Estimates for ideal, clean interfaces

Formula  Method  Remark  Work of separation (WoS) [J m-2]
Cmcm ZrSi2(021) on a Pnma IrSi(011) substrate  estimated r2SCAN+rVV10  -  2.63
Im-3m Li(110) on I41/amd ZrSiO4(110)  estimated r2SCAN+rVV10  this method failed a lab check: work of separation  1.45
Cmcm La3TaO7(001) on a Fd-3m La2Hf2O7(110) substrate  estimated r2SCAN+rVV10  -  1.57
P6_3/mmc Cd(0001) on an I4_1/amd Sn(110) substrate  estimated r2SCAN+rVV10  -  0.96